Surrogate-model predictions for materials that may not exist.

We ran ML-r²SCAN+U+rVV10 on RbPbTiCl6 (C222) and found that its electron band mass is 10.5 m₀.

We ran ML-r²SCAN on Ba2SnWO6 (R-3) and found that its electron band mass is 1.77 m₀.

When SrYTaGe2O9 (P21/m) is calculated with ML-r²SCAN, the electron band mass is 0.89 m₀.

When Cs2WF8 (Imm2) is calculated with ML-r²SCAN, the electron band mass is 21.2 m₀.

We ran ML-r²SCAN+U on Rb2CrCl5·H2O (Pnma) and found that its electron band mass is 8.6 m₀.

We ran ML-r²SCAN+rVV10 on C4H4ClN3O (P21/c) and found that its electron band mass is 4.9 m₀.

We ran ML-r²SCAN, without spin-orbit coupling, over all directions on In3GaAl10O18 (P1) and found that its electron band mass is 1.21 m₀.

When CaCo2S4 (Pmmn) is calculated with ML-r²SCAN+U, the electron band mass is 0.97 m₀.

We ran ML-r²SCAN+rVV10 on C7H12AgN5S3 (P-1) and found that its electron band mass is 3.6 m₀.

When RbCuI2 (Cmcm) is calculated with ML-r²SCAN+rVV10, the electron band mass is 0.30 m₀.

We ran ML-r²SCAN on Ac2Ga2Bi2O9 (P-1) and found that its electron band mass is 0.99 m₀.

We ran ML-r²SCAN+rVV10 on ZnAl2GeAs4 (I-42m) and found that its electron band mass is 0.30 m₀.